Estimates for ideal, clean interfaces

P63/mmc Nb4AlC3 (0001)/Fd-3m NdMg2 (111) by estimated r²SCAN+rVV10 → W_sep 2.92 J/m^2